Estimated by a model fitted to DFT

Within ML-predicted HSE06 hybrid DFT, a pair made of P replacing O and Ba replacing Al in alpha-Al2O3 (space group #167) is found to have a binding energy (positive if they attract) (Fermi level at the conduction band's bottom) of -0.16 eV.
Within estimated HSE06 hybrid DFT, a pair made of Mn replacing Hf and C replacing Hf in monoclinic HfO2 (remark: shallow levels aren't counted) is found to have a transition level below conduction band (-4/-5) of 0.51 eV.
Within ML-estimated HSE06 hybrid DFT, a pair made of N replacing C and F replacing Si in 4H-SiC (remark: shallow levels aren't counted) is found to have a transition level above valence band (-1/-2) of 2.62 eV.